README: all listed values are machine-learned estimates of what the stated method would give and should not be cited as calculations or measurements. Some random noise has been added.

The ML-predicted DFT (r2SCAN) result for the segregation energy (best interface site versus semiconductor bulk, negative values favour pile-up) of one Ga atom in place of a host Si atom located at the Si(110)/Na (bcc) boundary (remark: an idealized interface) is -0.4 eV.
Result for an extra Al atom between lattice sites placed at the a-Sc0.9Hf0.1O1.55-on-Si(100) interface (remark: an idealized interface; a learned potential made the glass), ML-predicted DFT (r2SCAN) level, segregation energy (negative when the best interface site is more stable than a site inside the semiconductor): -3.6 eV.
ML-predicted hybrid DFT (HSE06) predicts the pairing energy (energy released on pairing) for neutral pair from neutral constituents for the (H$_{\mathrm{i}}$–Li$_{\mathrm{i}}$) defect complex in rutile germanium(IV) oxide (P4$_{2}$/mnm) to be 1.2 eV.
Modelling the W interstitial at the interface that Si(100) forms with a-Hf0.5Zr0.5O1.45N0.36 (remark: an idealized interface; a learned potential made the glass) with ML-predicted DFT (r2SCAN), one finds that the dopant segregation energy (positive if the dopant prefers the semiconductor interior to every interface site) is -0.4 eV.
For the CuGa2 (relaxed from COD 1524302)/Si(111) interface with In occupying one Si site (remark: an idealized interface), we find the ML-predicted DFT (r2SCAN) segregation energy per atom (most stable interface position minus a position inside the semiconductor) to be about -1.0 eV.
We report the ML-predicted hybrid DFT (HSE06) association energy (neutral pair from neutral constituents, > 0 is attractive) for the V<sub>Si</sub>–Se<sub>Si</sub> pair in zinc-blende Si<sub>0.5</sub>Ge<sub>0.5</sub> (F-43m, cubic, an ordered alloy) as about 2.3 eV.
Our ML-predicted DFT (r2SCAN) estimate of the dopant segregation energy (best interface site relative to the semiconductor interior, negative if the interface is preferred) for one In atom in place of a host Si atom at the interface that Si(111) forms with ZrC (rock salt) (remark: an idealized interface) is about -1.3 eV.
Turning to interstitial Fe added to a vacancy decorated with four Al on adjacent substitutional sites in diamond-cubic Ge (Fd-3m), the ML-predicted hybrid DFT (HSE06) trap binding energy (last interstitial only, all species neutral, positive if trapped) amounts to 1.9 eV.
ML-predicted hybrid DFT (HSE06) pair binding energy for neutral defects (energy released on pairing) for the (Au(Ge) + Cd(Ge)) complex in zincblende Si0.5Ge0.5 (an ordered alloy): about 0.6 eV.
We consider a complex of an adsorbed Pt atom and Sn substituting for Mo at nearest-neighbour separation in single-layer MoSe2, for which the ML-predicted hybrid DFT (HSE06) binding energy (drop in energy from two distant neutral defects to one neutral pair) is about 2.6 eV.
The ML-predicted DFT (r2SCAN) prediction for the segregation energy per atom (most stable interface position minus a position inside the semiconductor) of an extra Au atom between lattice sites at the HfSi/SiGe(100) interface (remark: an idealized interface) is -2.82 eV.
Going by ML-predicted DFT (r2SCAN), the energy of segregation (dopant at the optimal interface site minus dopant in the semiconductor) for substitutional Si on the Ge site placed at the Ag-on-Ge(100) interface (remark: an idealized interface) should be 0.1 eV.
The ML-predicted DFT (r2SCAN) minimum segregation energy (interface minus semiconductor interior, at the most favourable site) for the Sn-on-Si substitution where Sn meets Si(100) (remark: an idealized interface) is -0.8 eV.
For As replacing Si adjacent to Hf replacing Ge in zinc-blende SiGe (an ordered alloy), the pairing energy (neutral pair from neutral constituents, positive = bound) at the ML-predicted hybrid DFT (HSE06) level of theory is 0.7 eV.
Entry for the tellurium–sodium complex (Te_{Ge}–Na_{i}) in α-Ge: ML-predicted hybrid DFT (HSE06) binding energy of the complex (energy cost of separating the pair) for neutral defects = 0.2 eV.
In the case of RuAl(110)/bixbyite-structured In2O3(110) with 11.0 Cl atoms per square nanometre between film and substrate (remark: this method failed a lab check: a work of adhesion's change between two substrates), the work of adhesion (energy per area to part the interface into relaxed surfaces, leaving the impurity where the energy is lower) from ML-predicted r2SCAN+rVV10 is about 0.5 J/m^2.
ML-predicted DFT (r2SCAN) predicts the best-site segregation energy (interface minus semiconductor interior) for an extra Sc atom between lattice sites where Co (hcp) meets Si(100) (remark: an idealized interface) to be about -3.13 eV.
[ML-predicted hybrid DFT (HSE06)] The E_bind for neutral defects (positive if bound) for the ruthenium interstitial next to the gold interstitial in cubic Sc2O3 (Ia-3, no. 206) is 2.8 eV.
